Rough figures, taken from calculations and perturbed at random.

At the approximate r²SCAN+rVV10 with HSE06 band edges level, the VBO (bottom layer − the top layer) for LaOCl on ZnPS3 (remark: this method failed a lab check: barrier for holes) is about 1.3 eV.
We report the approximate r²SCAN+rVV10 with HSE06 band edges VBO (bottom layer − the top layer) for a bilayer with PtSTe on top of PtS2 (remark: this method failed a lab check: barrier for holes) as about -2.02 eV.
The approximate r²SCAN+rVV10 with HSE06 band edges prediction for the VBO (bottom layer − the top layer) of WSSe on PtSeTe (remark: this method failed a lab check: barrier for holes) is about 0.40 eV.
For a bilayer with GaS on top of ZrNI (remark: this method failed a lab check: barrier for holes), we find the approximate r²SCAN+rVV10 with HSE06 band edges VBO (bottom layer − the top layer) to be about 1.74 eV.
If you need the VBO (bottom layer − the top layer) for a bilayer with arsenene on top of MoS2 (remark: this method failed a lab check: barrier for holes), approximate r²SCAN+rVV10 with HSE06 band edges gives about -0.1 eV.
The short answer is that the approximate r²SCAN+rVV10 with HSE06 band edges VBO (bottom layer − the top layer) for HfNCl on ZrNI (remark: this method failed a lab check: barrier for holes) is about 1.93 eV.
Result for a bilayer with GaS on top of BiI3 (remark: this method failed a lab check: barrier for holes), approximate r²SCAN+rVV10 with HSE06 band edges level, VBO (bottom layer − the top layer): 0.27 eV.
